Note: every value here is a machine-learned estimate of the named method's result; none was calculated or measured. Some random noise has been added.

We consider interstitial Li and substitutional Br on the O site on neighbouring sites in θ-Al2O3, for which the ML-HSE06 defect binding energy (pair and separate parts all uncharged, positive means bound) is -0.5 eV.
What does ML-HSE06 give for the binding energy (cost of moving the two defects far apart, all species neutral) of Al on the Zr sublattice and one Ru atom in an interstitial position in adjacent positions in the zircon, ZrSiO4 lattice? 5.8 eV.
Here the pair binding strength (energy by which the neutral pair lies below its separate neutral constituents) for the first-neighbour pair formed by In substituting for B and an interstitial Na atom in BAs (F-43m) is given by ML-HSE06 as 0.76 eV.
For the neutral binding energy (referenced to the two isolated neutral defects, positive if pairing is favoured) for the Re_Al substitutional defect next to a single Y atom replacing Al in Al2O3 (C2/m), the ML-HSE06 value is 1.03 eV.
At the ML-HSE06 level, the defect-pair binding energy (all species neutral, positive for attraction) for one O atom in place of a host Te atom and the Zn_Cd substitutional defect in adjacent positions in the CdTe (F-43m) lattice is about 0.0 eV.
ML-HSE06 puts the defect-pair binding energy (all species neutral, positive for attraction) for an empty Zn lattice site directly beside an extra vanadium atom between lattice sites in wurtzite ZnO at about 7.72 eV.
Method: ML-HSE06; property: neutral complex binding energy; structure: one La atom in place of a host Al atom and the Ru_i defect in adjacent positions in the zinc-blende AlAs lattice; value: 1.0 eV.
Going by ML-HSE06, the defect-pair binding energy (all species neutral, positive for attraction) for the nearest-neighbour pair of Li at an interstitial site and substitutional Zr on the Be site in wurtzite BeO should be about 0.1 eV.
